Rough figures, taken from calculations and perturbed at random

tetragonal ordered In0.5Ga0.5As (space group P-4m2, #115), platinum interstitial migration, ordered zinc-blende, singly positive, unpaired electrons: 1
functional: approximate r²SCAN
remark: The search reached its limit of time before it had tried every likely hop, so a lower path is likelier than usual
migration barrier at least along [1 -1 0]: 1.03 eV

cubic In2O3 (space group Ia-3, #206), molybdenum interstitial migration, bixbyite, triply positive, unpaired electrons: 3
functional: approximate HSE
remark: At the lowest form or the saddle a carrier is only weakly bound, and spreads over much of the supercell
3D migration barrier: 2.08 eV

hexagonal SiC (space group P6_3mc, #186), gold interstitial migration, 4H, singly positive
functional: approximate r²SCAN
migration barrier in the (0 0 1) plane: 0.86 eV

cubic BAs (space group F-43m, #216), platinum interstitial migration, zinc-blende, net charge 0
functional: approximate HSE
3D migration barrier: 0.91 eV

cubic BN (space group F-43m, #216), palladium interstitial migration, zinc-blende, doubly positive, unpaired electrons: 2
functional: approximate HSE
remark: If the spin changes on the way, to 0 unpaired electrons, the barrier in r2SCAN could be as low as 2.29 eV; In HSE06 the form with 0 unpaired electrons is 0.10 eV lower, and its own barrier is 2.36 eV
3D migration barrier: 2.12 eV

orthorhombic HfO2 (space group Pca2_1, #29), magnesium interstitial migration, polar orthorhombic, doubly positive
functional: approximate r²SCAN
[0 0 1] migration barrier: 2.72 eV

ZnTe, tungsten interstitial migration, net charge 0, unpaired electrons: 4
functional: approximate r²SCAN
remark: The search reached its limit of time before it had tried every likely hop, so a lower path is likelier than usual
3D migration barrier: 1.11 eV

tetragonal HfSiO4 (space group I4_1/amd, #141), bromine interstitial migration, zircon-type, singly positive
functional: approximate HSE
[0 0 1] migration barrier: 0.16 eV

monoclinic ZrO2 (space group P2_1/c, #14), helium interstitial migration, monoclinic, net charge 0
functional: approximate HSE
migration barrier in the (1 0 0) plane: 1.77 eV

monoclinic ordered Hf0.5Zr0.5O2 (space group Pc, #7), titanium interstitial migration, ordered ferroelectric, doubly positive, unpaired electrons: 2
functional: approximate HSE
remark: r2SCAN's barrier changed by +0.37 eV from the smaller supercell to the larger, so it may not be converged in the cell's size; If the spin changes on the way, to 0 unpaired electrons, the barrier in r2SCAN could be as low as 2.49 eV; If the spin changes on the way, to 0 unpaired electrons, the barrier in HSE06 could be as low as 2.69 eV
[1 0 0] migration barrier: 2.88 eV